{"compound": "Ni₀.₅Na₀.₂₇Ti₀.₂₃ glass", "method": "ML-r2SCAN", "remark": "a learned potential made the glass", "ΔEf [eV/atom]": 0.04}
{"compound": "MgLa₂As₂", "space_group": "P4/mbm", "method": "ML-r2SCAN+rVV10", "shear modulus of elasticity [GPa]": 42.6}
{"compound": "monazite LaPO₄", "method": "ML-r2SCAN+rVV10", "incompressibility [GPa]": 124}
{"compound": "Ba₂AgIn₂As₃ (20-21) surface", "space_group": "P-6m2", "method": "ML-r2SCAN+rVV10", "γ_surf [J/m2]": 0.72}
{"compound": "NiZn/SiGe(110) interface", "method": "ML-r2SCAN with HSE06 band edges", "remark": "this method failed a lab check", "Schottky barrier height for electrons [eV]": 0.63}
{"compound": "Ir on AlN(0001)", "method": "ML-r2SCAN with HSE06 band edges", "remark": "this method failed a lab check", "Schottky barrier height for electrons [eV]": 3.54}
{"compound": "TcGa2Ge", "space_group": "Cmce", "system": "(010) surface", "method": "ML-r2SCAN+rVV10", "work function [eV]": 4.61}
{"compound": "BaTm₂LuFeO₇", "space_group": "C2/c", "method": "ML-r2SCAN", "shear modulus of elasticity [GPa]": 74}